Neural-network predictions for known or invented materials:

[ML-r²SCAN+rVV10] glassy Si-Ca-O-N (cation ratio Si:Ca = 80:20, N/(N+O) = 0.16) (remark: a learned potential made the glass): formation energy = -2.71 eV/atom
[ML-r²SCAN+rVV10] amorphous Ta71Al25Ti4 oxide (remark: a learned potential made the glass): formation energy = -3.07 eV/atom
[ML-r²SCAN+rVV10] glassy TaSiZrOx (Ta:Si:Zr = 69:22:9) (remark: a learned potential made the glass): formation energy = -3.06 eV/atom
[ML-r²SCAN+rVV10] glassy ZnSiInOx (Zn:Si:In = 62:21:17) (remark: a learned potential made the glass): formation energy = -1.98 eV/atom
[ML-r²SCAN+rVV10] a-Al–C (72 at.% Al and 28 at.% C, mass density 2.289 g cm⁻³) (remark: a learned potential made the glass): formation energy = 0.18 eV/atom
[ML-r²SCAN+rVV10] amorphous Sn71Ti29 oxide (remark: a learned potential made the glass): formation energy = -2.19 eV/atom
[ML-r²SCAN+rVV10] amorphous As75B25 oxynitride with 19% N (remark: a learned potential made the glass): formation energy = -1.52 eV/atom
[ML-r²SCAN+rVV10] glassy LaHfZrLuOx (La:Hf:Zr:Lu = 55:17:14:14) (remark: a learned potential made the glass): formation energy = -3.75 eV/atom
[ML-r²SCAN] amorphous W67Si21P12 (remark: a learned potential made the glass): formation energy = 0.13 eV/atom
[ML-r²SCAN+rVV10] glassy GaAlSiOx (Ga:Al:Si = 37:32:31) (remark: a learned potential made the glass): formation energy = -2.66 eV/atom
[ML-r²SCAN+rVV10] glassy Ge-La-O-N (cation ratio Ge:La = 95:5, N/(N+O) = 0.35) (remark: a learned potential made the glass): formation energy = -1.25 eV/atom
[ML-r²SCAN+rVV10] amorphous Si80Al16Ni4 oxide (remark: a learned potential made the glass): formation energy = -2.96 eV/atom
[ML-r²SCAN+rVV10] glassy aluminum barium oxide (Ba/(Al+Ba) = 0.05) (remark: a learned potential made the glass): formation energy = -3.23 eV/atom
[ML-r²SCAN] a-Fe–Co–La–B (37 at.% Fe, 32 at.% Co, 9 at.% La and 22 at.% B) (remark: a learned potential made the glass): formation energy = 0.01 eV/atom
[ML-r²SCAN+rVV10] glassy HfZrNaOx (Hf:Zr:Na = 60:26:14) (remark: a learned potential made the glass): formation energy = -3.61 eV/atom
[ML-r²SCAN] a-W–Ga–P (73 at.% W, 15 at.% Ga and 12 at.% P) (remark: a learned potential made the glass): formation energy = 0.25 eV/atom
[ML-r²SCAN+rVV10] glassy SiGaPBOx (Si:Ga:P:B = 33:26:23:18) (remark: a learned potential made the glass): formation energy = -2.51 eV/atom
[ML-r²SCAN+rVV10] glassy tellurium niobium titanium oxide (Nb/(Te+Nb+Ti) = 0.13, Ti/(Te+Nb+Ti) = 0.04) (remark: a learned potential made the glass): formation energy = -1.42 eV/atom
[ML-r²SCAN+rVV10] glassy Ge–Sb–Te–Se (27 at.% Ge, 35 at.% Sb, 26 at.% Te and 12 at.% Se) (remark: a learned potential made the glass): formation energy = 0.04 eV/atom
[ML-r²SCAN+rVV10] amorphous Al32Ge39Te29 (remark: a learned potential made the glass): formation energy = -0.15 eV/atom
[ML-r²SCAN] a-Fe–Hf–Ni (77 at.% Fe, 13 at.% Hf and 10 at.% Ni) (remark: a learned potential made the glass): formation energy = 0.04 eV/atom
[ML-r²SCAN+rVV10] amorphous Hf62Al17Sc15C6 oxide (remark: a learned potential made the glass): formation energy = -3.60 eV/atom
[ML-r²SCAN+rVV10] amorphous Ga50Y32Si10B8 oxynitride with 52% N (remark: a learned potential made the glass): formation energy = -1.86 eV/atom
[ML-r²SCAN] a-Cu–Nb (73 at.% Cu and 27 at.% Nb) (remark: a learned potential made the glass): formation energy = 0.14 eV/atom